the AuAl2(111)/ML BiOCl contact was studied in ML-r2SCAN+rVV10, where its unrelaxed W_sep equals 0.4 J/m2.

Within ML-r2SCAN, orthorhombic Ca2Rh5Si4 [Fmmm] is found to have an electron-phonon resistivity at 300 K of 36 μΩ·cm.

orthorhombic FeBeOSe [P212121] was studied in ML-r2SCAN, where its hole effective mass equals 9 m₀.

tetragonal Nb14RhPd [I41md] was studied in ML-r2SCAN, where its modulus of rigidity equals 55 GPa.